Predictions of a model fitted to DFT for possibly hypothetical materials (not calculations)

[ML-DFT (r2SCAN)] Ca3EuIrO6 (R-3c): electron mass (along c) = 12.3 m_e
[ML-r²SCAN+rVV10] Na4Ag2AsP (Amm2): electron mass (along c) = 0.61 m_e